Predictions of a model fitted to DFT for possibly hypothetical materials.

* I4/mmm Nd2O2Te(103) on F-43m GaAs(111)B: ML-r²SCAN+rVV10 (remark: this method failed a lab check) work of separation 1.02 J/m²
* CdTe(110) [F-43m] covered by Ca3VN3(100) [Cmcm]: ML-r²SCAN+rVV10 (remark: this method failed a lab check) work of separation 0.84 J/m²
* Sb2TeSe2(0001) [R3m] covered by CuBSe2(101) [I-42d]: ML-r²SCAN+rVV10 (remark: this method failed a lab check) work of separation 0.44 J/m²
* SrZnO2(001) [Pnma] covered by ZrB2(0001) [P6/mmm]: ML-r²SCAN+rVV10 (remark: this method failed a lab check) work of separation 3.13 J/m²
* PbS(100) [Fm-3m] covered by Nb3Te(100) [Pm-3n]: ML-r²SCAN+rVV10 (remark: this method failed a lab check) work of separation 2.07 J/m²
* BaSnO3(100) [Pm-3m] covered by CdTe(100) [F-43m], fit 2: ML-r²SCAN+rVV10 (remark: this method failed a lab check) work of separation 0.83 J/m²
* CuAlO2(10-10) [P63/mmc] covered by SrAu2O4(100) [I41/a]: ML-r²SCAN+rVV10 (remark: this method failed a lab check) work of separation 1.47 J/m²
* CaTiO3(001) [Pnma] covered by IrO2(101) [P42/mnm]: ML-r²SCAN+rVV10 (remark: this method failed a lab check) work of separation 2.26 J/m²
* GaSb(110) [F-43m] covered by MnF2(110) [P42/mnm]: ML-r²SCAN+rVV10 (remark: this method failed a lab check) work of separation 0.58 J/m²
* C2/m TaAs2(20-1) on Fm-3m GeTe(110): ML-r²SCAN+rVV10 (remark: this method failed a lab check) work of separation 0.93 J/m²
* MoS2(0001) [P63/mmc] covered by Sc2C(0001) [P-3m1]: ML-r²SCAN+rVV10 (remark: this method failed a lab check) work of separation 2.03 J/m²
* Cs2P3(111) [Fmmm] covered by TaO2(101) [P42/mnm]: ML-r²SCAN+rVV10 (remark: this method failed a lab check) work of separation 0.66 J/m²
* AgGaS2(110) [I-42d] covered by Pd(111) [Fm-3m]: ML-r²SCAN+rVV10 (remark: this method failed a lab check) work of separation 1.90 J/m²
* Au2O3(110) [Fdd2] covered by Cu(111) [Fm-3m], fit 2: ML-r²SCAN+rVV10 (remark: this method failed a lab check) work of separation 3.29 J/m²
* MoTe2(0001) [P63/mmc] covered by HfSiO4(110) [I41/amd]: ML-r²SCAN+rVV10 (remark: this method failed a lab check) work of separation 0.28 J/m²
* I4/mmm In(110) on I41/a SrZnF4(101): ML-r²SCAN+rVV10 (remark: this method failed a lab check) work of separation 0.58 J/m²
* PbS(110) [Fm-3m] covered by Xe(110) [Fm-3m]: ML-r²SCAN+rVV10 (remark: this method failed a lab check) work of separation 0.17 J/m²
* Pm-3m YPt3(100) on P213 RuGe(110): ML-r²SCAN+rVV10 (remark: this method failed a lab check) work of separation 3.91 J/m²
* Fm-3m TiC(100) on Pnma Ca2Ge(001): ML-r²SCAN+rVV10 (remark: this method failed a lab check) work of separation 1.27 J/m²
* NdS(100) [Fm-3m] covered by ZnSiAs2(110) [I-42d]: ML-r²SCAN+rVV10 (remark: this method failed a lab check) work of separation 1.20 J/m²
* Pm-3m NdB6(111) on Fd-3m C(110): ML-r²SCAN+rVV10 (remark: this method failed a lab check) work of separation 3.29 J/m²
* YPt3(111) [Pm-3m] covered by MoSe2(0001) [P63/mmc]: ML-r²SCAN+rVV10 (remark: this method failed a lab check) work of separation 1.25 J/m²
* Fm-3m Ag(100) on Cmcm BaPd(010): ML-r²SCAN+rVV10 (remark: this method failed a lab check) work of separation 1.22 J/m²
* Pnma ZrPtGe(100) on C2/m SrBi2O4(100): ML-r²SCAN+rVV10 (remark: this method failed a lab check) work of separation 1.83 J/m²
* InP(110) [F-43m] covered by Sr3P2O8(0001) [R-3m], fit 4: ML-r²SCAN+rVV10 (remark: this method failed a lab check) work of separation 0.32 J/m²
* Ca2SnO4(010) [Pbam] covered by Cr3C(010) [Pnma]: ML-r²SCAN+rVV10 (remark: this method failed a lab check) work of separation 3.81 J/m²
* Sb2Se3(101) [Pnma] covered by KCuO2(110) [Cmcm]: ML-r²SCAN+rVV10 (remark: this method failed a lab check) work of separation 0.22 J/m²
* PtTe(0001) [R-3m] covered by Y2BiO2(101) [I4/mmm]: ML-r²SCAN+rVV10 (remark: this method failed a lab check) work of separation 0.86 J/m²
* ScAl3(111) [Pm-3m] covered by Rh2P(100) [Fm-3m]: ML-r²SCAN+rVV10 (remark: this method failed a lab check) work of separation 5.05 J/m²
* F-43m BeSe(110) on F-43m BeS(111)B: ML-r²SCAN+rVV10 (remark: this method failed a lab check) work of separation 0.54 J/m²
* Ba2Bi2O5(100) [P21/c] covered by LaFeO3(100) [Pnma]: ML-r²SCAN+rVV10 (remark: this method failed a lab check) work of separation 1.03 J/m²
* Fm-3m HfC(100) on R3c LiNbO3(11-20): ML-r²SCAN+rVV10 (remark: this method failed a lab check) work of separation 1.50 J/m²